Properties predicted by machine learning for known or invented materials (not first-principles results).

| compound | space group | case | method | remark | transition level above valence band (0/-1) [eV] |
|---|---|---|---|---|---|
| PdNbO4 | Pbca | Sm on Pd's site | ML-r2SCAN with HSE06 band edges | further charges may be stable; 4f levels left out | 0.6 |
| Sb2Te3 | R-3m | N on Te's site | ML-r2SCAN+rVV10 with HSE06 band edges | further charges may be stable | 0.0 |
| tetragonal YSF | P4/nmm, no. 129 | O substitutional on F | ML-r2SCAN with HSE06 band edges | further charges may be stable | 0.3 |
| monoclinic LiSi3Ag7Se7S3 | P2_1, no. 4 | Ag-site vacancy | ML-DD-RSH-CAM | further charges may be stable | 0.1 |
| monoclinic Na2Si3P3 | C2/m, no. 12 | C substitutional on P | ML-r2SCAN with HSE06 band edges | further charges may be stable | 0.4 |
| rhombohedral ZnSiO3 | R-3, no. 148 | Ga substitutional on Si | ML-HSE | further charges may be stable | 0.6 |
| SrMgCd4As2P2O16 | P-1 | As vacancy | ML-r2SCAN with HSE06 band edges | further charges may be stable | 2.3 |
| orthorhombic barium strontium arsenide (Ba2SrAs4) | Fdd2, no. 43 | Se substitutional on As | ML-DD-RSH-CAM | further charges may be stable | 0.8 |
| cubic zinc beryllium indium sulfide (ZnBeIn4S8) | F-43m, no. 216 | In-site vacancy | ML-r2SCAN with HSE06 band edges | further charges may be stable | 1.1 |
| triclinic ordered Mg3In0.25Ga0.75CuS5 | P1, no. 1 | N substitutional on Mg | ML-r2SCAN with HSE06 band edges | further charges may be stable | 1.3 |
| KCu4AsS4 | P21 | As on Cu's site | ML-HSE | further charges may be stable | 1.4 |
| hexagonal Ba12Br5F19 | P-62m, no. 189 | Br self-interstitial | ML-r2SCAN with HSE06 band edges | further charges may be stable | 2.4 |
| monoclinic Ba2TiO4 | - | vanadium substitutional on Ti | ML-HSE | further charges may be stable | 4.6 |
| orthorhombic intermetallic Cs3TlBi2 | Ibam, no. 72 | Bi-site vacancy | ML-HSE | further charges may be stable | 0.6 |
| rhombohedral sodium tin nitride (NaSnN) | R3m, no. 160 | Si substitutional on N | ML-r2SCAN with HSE06 band edges | further charges may be stable | 0.9 |
| wurtzite-stannite Cu2CdSiSe4 | - | N substitutional on Se | ML-r2SCAN with HSE06 band edges | further charges may be stable | 0.4 |
| orthorhombic intermetallic Ba2Sn | Pnma, no. 62 | Al substitutional on Sn | ML-HSE | further charges may be stable | 0.3 |
| FrSr2SnO4F | I4/mcm | F vacancy | ML-DD-RSH-CAM | further charges may be stable | 6.1 |
| monoclinic zirconium oxide (ZrO2) | P2_1/c, no. 14 | Pd substitutional on Zr | ML-HSE | further charges may be stable | 2.0 |
| orthorhombic mercury manganese gallium sulfide (HgMnGa4S8) | Imm2, no. 44 | Sb substitutional on Ga | ML-HSE | further charges may be stable | 2.0 |
| hexagonal gallium sulfide (GaS) | P6_3/mmc, no. 194 | As substitutional on S | ML-HSE | further charges may be stable | 0.5 |
| tetragonal copper iron sulfide (CuFeS2) | P-4m2, no. 115 | Fe-site vacancy | ML-HSE | further charges may be stable | 0.5 |
| Li2CN2 | I4/mmm | N vacancy | ML-HSE | further charges may be stable | 4.8 |
| monoclinic YCuSeS | P2_1/c, no. 14 | N substitutional on Se | ML-HSE | further charges may be stable | 0.0 |